- K2CeUN4 [P2/m]: ML-r2SCAN Fröhlich electron-phonon coupling parameter for holes 2.18
- Ag4Te4S3O [Pnma]: ML-r²SCAN + spin-orbit coupling k-linear conduction-band spin-splitting coefficient 0.0000 eV Å
- La2ScTe2S2 [I4/mmm]: ML-r²SCAN+rVV10 cohesion energy 5.43 eV atom⁻¹
- WN(0001) [P-6m2] deposited on CaGeN2(110) [I-42d]: ML-r²SCAN+rVV10 interface dipole barrier 2.53 eV
- Ba6Y2ScU3O18 [P-1]: ML-r²SCAN+U saturation magnetisation μ_0M_s 0.039 T
- KZr3Sb5 [P-3]: ML-r²SCAN+rVV10 imaginary part of the dielectric constant at a wavelength of 633 nm 15.1
- Ba2Cu4Zn5 [C2/m]: ML-r2SCAN interband contribution to ε2 at 1 eV 40.4
- Rb8Be5Sn3P10 [I-42d]: ML-HSEsol net magnetic moment μ 0.000 μ_B/atom